# A fitted model's guesses for possibly hypothetical materials (not first-principles results)

Mg2SnSiN4 (Pc), N vacancy / ML-HSE06 (remark: further charges may be stable) / (0/+) donor level above the valence band 3.07 eV